Estimated by a model fitted to DFT

{"compound": "Ni (001) coating on delafossite-type PtCoO2 (11−20)", "method": "ML-predicted r2SCAN+rVV10", "remark": "this method has passed no lab check, and failed one on pairs that react", "work of separation [J/m2]": 3.15}
{"compound": "I4/mmm NbGa3(112) on I41/a CaZnF4(001)", "method": "ML-predicted r2SCAN+rVV10", "remark": "this method failed a lab check: work of separation", "work of separation [J/m2]": 0.85}
{"compound": "ilmenite-type CaSnO3 (0001) grown on Cs2O (0001)", "method": "ML-predicted r2SCAN+rVV10", "work of separation [J/m2]": 0.39}
{"compound": "F-43m ZnTe(100) on Fm-3m RbF(100)", "method": "ML-predicted r2SCAN+rVV10", "work of separation [J/m2]": 0.37}
{"compound": "KCl (100) grown on hexagonal MoS2 (0001)", "method": "ML-predicted r2SCAN+rVV10", "work of separation [J/m2]": 0.23}
{"compound": "MgSe (100) grown on NaHoS2 (10-14)", "method": "ML-predicted r2SCAN+rVV10", "work of separation [J/m2]": 1}
{"compound": "YMg (111) grown on Rb2O (111)", "method": "ML-predicted r2SCAN+rVV10", "remark": "this method failed a lab check: work of separation", "work of separation [J/m2]": 1.65}
{"compound": "Ti5Al2C3 (0001) grown on ScAs (100)", "method": "ML-predicted r2SCAN+rVV10", "work of separation [J/m2]": 3.05}
{"compound": "Co2B (110) grown on cubic ZrO2 (111)", "method": "ML-predicted r2SCAN+rVV10", "remark": "this method failed a lab check: work of separation", "work of separation [J/m2]": 1.86}
{"compound": "Ni3Sn4 (100) grown on Cr3C (011)", "method": "ML-predicted r2SCAN+rVV10", "work of separation [J/m2]": 4.08}
{"compound": "CoGe (100) grown on RbI (100)", "method": "ML-predicted r2SCAN+rVV10", "remark": "this method failed a lab check: work of separation", "work of separation [J/m2]": 0.39}
{"compound": "tetragonal MoO2 (100) grown on Cu3Sn (100)", "method": "ML-predicted r2SCAN+rVV10", "work of separation [J/m2]": 1}
{"compound": "P2/c ScTaO4(110) on P41212 SiO2(001)", "method": "ML-predicted r2SCAN+rVV10", "work of separation [J/m2]": 2.16}
{"compound": "Immm K2PtS2(001) on Fd-3m Ca2Nb2O7(110)", "method": "ML-predicted r2SCAN+rVV10", "work of separation [J/m2]": 0.61}
{"compound": "YVO4 (100) grown on Sn2S3 (001)", "method": "ML-predicted r2SCAN+rVV10", "work of separation [J/m2]": 0.32}
{"compound": "Fm-3m TaC(100) on Fm-3m Ag(111)", "method": "ML-predicted r2SCAN+rVV10", "work of separation [J/m2]": 1.72}
{"compound": "InAs (110) grown on Cu2CdSiTe4 (103)", "method": "ML-predicted r2SCAN+rVV10", "work of separation [J/m2]": 0.62}
{"compound": "hexagonal MoS2 (0001) grown on ZnSnP2 (101)", "method": "ML-predicted r2SCAN+rVV10", "work of separation [J/m2]": 0.2}
{"compound": "B13C2 (0001) grown on ScAl3 (111)", "method": "ML-predicted r2SCAN+rVV10", "work of separation [J/m2]": 3.51}
{"compound": "Y2SiO5 (11-1) grown on In4Sn3O12 (001)", "method": "ML-predicted r2SCAN+rVV10", "work of separation [J/m2]": 1.74}
{"compound": "Ru (0001) grown on Ba2ZnAs2 (010)", "method": "ML-predicted r2SCAN+rVV10", "remark": "this method failed a lab check: work of separation", "work of separation [J/m2]": 1.55}
{"compound": "Bi2MgO6 (100) grown on Tl2PtCl6 (100)", "method": "ML-predicted r2SCAN+rVV10", "work of separation [J/m2]": 0.31}
{"compound": "P63/mmc Ti2InN(0001) on Fm-3m La(111)", "method": "ML-predicted r2SCAN+rVV10", "work of separation [J/m2]": 2.76}
{"compound": "Zr2Si (101) grown on CaBr2 (010)", "method": "ML-predicted r2SCAN+rVV10", "remark": "this method failed a lab check: work of separation", "work of separation [J/m2]": 0.85}
{"compound": "P63/mmc Be(0001) on R-3m NaYS2(10-14)", "method": "ML-predicted r2SCAN+rVV10", "remark": "this method failed a lab check: work of separation", "work of separation [J/m2]": 0.67}
{"compound": "HfN (100) grown on Co2Si (100)", "method": "ML-predicted r2SCAN+rVV10", "work of separation [J/m2]": 4.37}
{"compound": "trigonal Pr2O3 (01-11) grown on TlErS2 (0001)", "method": "ML-predicted r2SCAN+rVV10", "work of separation [J/m2]": 0.6}
{"compound": "Pnma Cr3C2(001) on Fm-3m Au(111)", "method": "ML-predicted r2SCAN+rVV10", "work of separation [J/m2]": 3.05}
{"compound": "Pt (001) coating on TiO2 (110) (rutile type)", "method": "ML-predicted r2SCAN+rVV10", "remark": "this method failed a lab check: a work of adhesion's change between two substrates", "work of separation [J/m2]": 1.12}
{"compound": "V2AlC (10-10) grown on Ti2GaN (10-10)", "method": "ML-predicted r2SCAN+rVV10", "work of separation [J/m2]": 4.48}
{"compound": "SiTe2 (0001) grown on PbTi3O7 (001)", "method": "ML-predicted r2SCAN+rVV10", "remark": "this method failed a lab check: work of separation", "work of separation [J/m2]": 0.43}
{"compound": "LiPb (10-11) grown on RuO2 (110)", "method": "ML-predicted r2SCAN+rVV10", "work of separation [J/m2]": 2.39}